Estimates for ideal, clean interfaces

Task: estimate the estimated r²SCAN+rVV10 result for P63/mmc Ti2GaC(10-10) on Fm-3m Co(110).
Answer: work of separation W_sep 2.44 J/m²

Task: estimate the estimated r²SCAN+rVV10 result for P-3m1 NiTe2(0001) on Pm-3m ScPt3(111).
Answer: work of separation W_sep 1.96 J/m²